Estimated by a model fitted to DFT

estimated r²SCAN+rVV10 run on Pnma PtGe(011) on P4/mmm CoPt(100) finished: work of interfacial separation = 3 J/m2
estimated r²SCAN+rVV10 run on P63/mmc Cr2AlC(0001) on P-62m Pt2Ge(11-21) finished: work of interfacial separation = 4.4 J/m2
estimated r²SCAN+rVV10 run on BaS₃(100) grown on SrMoO₄(101) finished: work of interfacial separation = 0.5 J/m2
estimated r²SCAN+rVV10 run on monoclinic MoO₂(100) grown on Au(100) finished: work of interfacial separation = 1.1 J/m2